A fitted model's guesses for real and hypothetical materials (not calculations).

CaMoO₄(001) covered by Cd(0001) | ML-r2SCAN+rVV10 with HSE06 band edges | electron barrier 0.47 eV
BaO-terminated BaTiO₃(001) covered by RuAl(110) | ML-r2SCAN+rVV10 with HSE06 band edges | electron barrier 1.07 eV
GaN(101̄0) covered by Pd(111) | ML-r2SCAN+rVV10 with HSE06 band edges | electron barrier 1.77 eV
ZrO2-terminated BaZrO₃(001) covered by Cu₃Au(111) | ML-r2SCAN+rVV10 with HSE06 band edges | electron barrier 1.85 eV
InTaO₄(1̄11) covered by TiAl(101) | ML-r2SCAN+rVV10 with HSE06 band edges | electron barrier 1.32 eV
NiAl(110) on YVO4(110) (zircon structure) | ML-r2SCAN+rVV10 with HSE06 band edges | electron barrier 0.31 eV
CaMoO₄(112) covered by Bi(0001) | ML-r2SCAN+rVV10 with HSE06 band edges | electron barrier 0.67 eV
Pb-terminated PbTiO₃(100) covered by TiN(001) | ML-r2SCAN+rVV10 with HSE06 band edges | electron barrier 0.48 eV